{"formula": "Fr₂Hg₃Sn₂S₈", "sg": "P1̄", "xc": "ML-r2SCAN+rVV10 shifted to the HSE06 gap", "optical birefringence (λ → ∞)": 0.13}
{"formula": "Mg₃P₄", "sg": "Fdd2", "xc": "ML-r2SCAN shifted to the HSE06 gap", "optical birefringence (λ → ∞)": 0.27}
{"formula": "TlI₂Br", "sg": "P1", "xc": "ML-r2SCAN shifted to the HSE06 gap + SOC", "optical birefringence (λ → ∞)": 0.7}
{"formula": "H38C40IBr", "sg": "Pc", "xc": "ML-r2SCAN+rVV10 shifted to the HSE06 gap", "optical birefringence (λ → ∞)": 0.18}
{"formula": "Ba5Ca3Te8", "sg": "R-3m", "xc": "ML-r2SCAN+rVV10 shifted to the HSE06 gap", "optical birefringence (λ → ∞)": 0.003}
{"formula": "LuAm₃Al₂V₆O₂₄", "sg": "P2₁/m", "xc": "ML-r2SCAN shifted to the HSE06 gap", "optical birefringence (λ → ∞)": 0.06}
{"formula": "Sn₃(As₂O₇)₂", "sg": "R3m", "xc": "ML-r2SCAN shifted to the HSE06 gap", "optical birefringence (λ → ∞)": 0.017}
{"formula": "RbBa₃NbO₆", "sg": "R3̄c", "xc": "ML-r2SCAN shifted to the HSE06 gap", "optical birefringence (λ → ∞)": 0.023}